Estimates for ideal, clean interfaces

## tetragonal HfO2 (101) covered by monoclinic Ir4Si5 (10-1)
estimated r2SCAN+rVV10 results
remark: this method failed a lab check: work of separation
work of separation: 1.43 J/m²

## P-3m1 ZrS2(0001) on R-3 MgPdF6(0001)
estimated r2SCAN+rVV10 results
work of separation: 0.28 J/m²

## Im-3m Li(110) on F-43m NiMnSb(110)
estimated r2SCAN+rVV10 results
work of separation: 1.86 J/m²

## hexagonal AgCoO2 (0001) covered by cubic TaIr3 (111)
estimated r2SCAN+rVV10 results
remark: this method failed a lab check: work of separation
work of separation: 2.87 J/m²

## L12 ThRh3 (111) covered by cubic Pd3Sn (111)
estimated r2SCAN+rVV10 results
work of separation: 3.68 J/m²

## monoclinic Hf2Te (001) covered by tetragonal TiAlN2 (001) [rock salt (100)]
estimated r2SCAN+rVV10 results
work of separation: 1.39 J/m²

## tetragonal MoO2 (101) covered by tetragonal W5Si3 (110)
estimated r2SCAN+rVV10 results
work of separation: 2.95 J/m²

## tetragonal Cu2ZnGeSe4 (001) covered by tetragonal HfH2 (101)
estimated r2SCAN+rVV10 results
remark: this method failed a lab check: work of separation
work of separation: 1.08 J/m²